According to ML-r2SCAN, hexagonal EuInSi3Pt (P-6m2) has a log moment slope with log volume of 0.05.